formula, functional, remark, Young's modulus (Y) [GPa]
a-Si50B23N16H11 (2.528 g/cm3), ML-r²SCAN+rVV10, a learned potential made the glass, 153
a-Si34Se58S8 (at.%), ML-r²SCAN+rVV10, a learned potential made the glass, 13
a-(SiO2)0.823(ZrO2)0.135(B2O3)0.042, ML-r²SCAN+rVV10, a learned potential made the glass, 61
a-Si7Sb30P55Se8 (at.%), ML-r²SCAN+rVV10, a learned potential made the glass, 33
a-Cu70Bi11Ni3N16 (at.%), ML-r2SCAN, a learned potential made the glass; the modulus is about 15% above a fully relaxed glass's, 60
a-(In2O3)0.399(GeO2)0.294(SiO2)0.182(HfO2)0.126, ML-r²SCAN+rVV10, a learned potential made the glass, 98
a-Ge17Si37S46 (at.%), ML-r²SCAN+rVV10, a learned potential made the glass, 35
Ba48Al40Y12 amorphous alloy (at.%), ML-r2SCAN, a learned potential made the glass; the modulus is about 15% above a fully relaxed glass's, 24
amorphous Pb35Cu32Ga33 oxide, ML-r²SCAN+rVV10, a learned potential made the glass, 48
amorphous As33Sn35Ba32, ML-r²SCAN+rVV10, a learned potential made the glass, 33
amorphous S81Zr19 oxide, ML-r²SCAN+rVV10, a learned potential made the glass, 50
a-(HfO2)0.942(Y2O3)0.058, ML-r²SCAN+rVV10, a learned potential made the glass, 147
a-(ZnO)0.44(SnO2)0.42(SiO2)0.14, ML-r²SCAN+rVV10, a learned potential made the glass, 107
a-(Al2O3)0.542(B2O3)0.153(SiO2)0.169(TiO2)0.136, ML-r²SCAN+rVV10, a learned potential made the glass, 121
a-B0.69Si0.31O0.92N0.49, ML-r²SCAN+rVV10, a learned potential made the glass, 69
amorphous Hf57Zr25Ba10Ti8 oxide, ML-r²SCAN+rVV10, a learned potential made the glass, 123